At the ML-r2SCAN+rVV10 level, Ta$_2$O (space group P4/nmm) shows an atomisation energy per atom including spin-orbit effects of 7.6 eV per atom.